{"compound": "Pd(111) on Al-ended LiAlO2(101) (γ-LiAlO2 structure)", "method": "ML-r2SCAN+rVV10 with HSE06 band edges", "barrier height ΦBn [eV]": 3.74}
{"compound": "Ta(110) on top of Sn-terminated orthorhombic perovskite-structured CaSnO3(010)", "method": "ML-r2SCAN+rVV10 with HSE06 band edges", "barrier height ΦBn [eV]": 0.64}